# A fitted model's guesses

ML-DFT (r2SCAN) run on tetragonal Ca2IrN2 (I4/mmm, No. 139) finished: cohesive energy = 4.92 eV/atom
ML-DFT (r2SCAN) run on orthorhombic Ag2AlBaGa (Imm2, No. 44) finished: cohesive energy = 3.12 eV/atom
ML-DFT (r2SCAN) run on Ba2AgAu3Ge4 (P-4m2) finished: cohesive energy = 3.79 eV/atom
ML-DFT (r2SCAN) run on TiTa5Ca6 (Immm) finished: cohesive energy = 4.38 eV/atom